| crystal | space group | theory | Debye sound velocity vD [km/s] |
|---|---|---|---|
| Zr6C2O3Hf | C2/m | ML-r2SCAN | 4.1 |
| BeGaIr2OsW2 | Ima2 | ML-r2SCAN | 3.2 |
| Hf2WO7 | P2_1/c | ML-r2SCAN | 3.4 |
| TiPd2S4 | C2/m | ML-r2SCAN | 2.6 |
| CaYPd4 | F-43m | ML-r2SCAN | 2.5 |
| Sr14Eu7MnGe2I55 | P-42m | ML-r2SCAN+rVV10 | 1.5 |
| BaAu6Ga4 | P-6m2 | ML-r2SCAN | 1.6 |
| La5Pd4Zn | P4/mmm | ML-r2SCAN | 1.7 |
| K2Mo3Pt3O16 | C2 | ML-r2SCAN | 2.4 |
| Y3AlMo2N8 | P6_3/m | ML-r2SCAN | 3.7 |
| NbPrNi2 | Amm2 | ML-r2SCAN | 2.2 |
| Ti5VRu4 | P4/mmm | ML-r2SCAN | 4.0 |
| Lu2GeO4(OH)2 | C2/c | ML-r2SCAN | 3.0 |
| BaLa5Bi6 | C2/m | ML-r2SCAN+rVV10 | 1.9 |
| La3Zr2TiPt3Au9 | P-6m2 | ML-r2SCAN | 1.8 |
| In4SiAsBi2 | Pmm2 | ML-r2SCAN | 1.8 |
| Y3Ni8Cu | R3m | ML-r2SCAN | 2.9 |
| Rh4CuCd5 | P4/m | ML-r2SCAN | 2.5 |
| Mg2SbSr2 | C2/m | ML-r2SCAN | 2.6 |
| FeCu6Ga | P4/mmm | ML-r2SCAN | 2.8 |
| Li2Mo3Te3O16 | C2 | ML-r2SCAN | 2.6 |
| Mg10Al4SbPd4Pt | Pmm2 | ML-r2SCAN | 3.0 |
| Y3Pd4Al2 | C2/m | ML-r2SCAN | 2.3 |
| TbCdSn2 | P4/mmm | ML-r2SCAN | 1.8 |